# Surrogate-model predictions for materials that may not exist (not calculations)

[ML-r2SCAN+U+rVV10 shifted to the HSE06 gap] monoclinic K3TiF6 [C2/c]: Abbe no. = 77
[ML-r2SCAN shifted to the HSE06 gap] NaAg23(PO4)8 [I-4]: Abbe no. = 18.8
[ML-r2SCAN shifted to the HSE06 gap] rhombohedral Rb2LiGa3F12 [R-3m]: Abbe no. = 100
[ML-r2SCAN+rVV10 shifted to the HSE06 gap] rhombohedral Ca3CdBr8 [R-3m]: Abbe no. = 31.1
[ML-r2SCAN shifted to the HSE06 gap] cubic Ra6ZrO8 [Fm-3m]: Abbe no. = 28.4
[ML-r2SCAN shifted to the HSE06 gap] SrY4O7 [Pmn21]: Abbe no. = 43.2
[ML-r2SCAN shifted to the HSE06 gap] Pb2Ti3O8 [P-1]: Abbe no. = 17.8
[ML-r2SCAN shifted to the HSE06 gap] monoclinic YGeTaO6 [P2_1/c]: Abbe no. = 42.9
[ML-r2SCAN shifted to the HSE06 gap] orthorhombic FrK2MgF5 [Immm]: Abbe no. = 96
[ML-r2SCAN shifted to the HSE06 gap] tetragonal CaZr(AsO4)2 [I-4m2]: Abbe no. = 45.9
[ML-r2SCAN shifted to the HSE06 gap] monoclinic Cs6Rb4Na8Mg6O15 [C2/m]: Abbe no. = 25.0
[ML-r2SCAN+U+rVV10 shifted to the HSE06 gap] triclinic Mn3OBr11 [P1]: Abbe no. = 7.1
[ML-r2SCAN shifted to the HSE06 gap] orthorhombic Sc3In2Si5Bi5O25 [Pbca]: Abbe no. = 32.8
[ML-r2SCAN shifted to the HSE06 gap] rhombohedral Na3Sn2IF6 [R-3c]: Abbe no. = 13.2
[ML-r2SCAN+rVV10 shifted to the HSE06 gap] Fr4K2RbNaI4Br4 [P-1]: Abbe no. = 29.3
[ML-r2SCAN shifted to the HSE06 gap] elpasolite Cs2KYbF6: Abbe no. = 130